Properties predicted by machine learning for real and hypothetical materials (not simulated directly):

When a Zr3AlN(021)/rhombohedral Al2O3(01-12) junction is calculated with ML-r2SCAN+rVV10 (remark: this method failed a lab check), the W_sep is 1.82 J/m².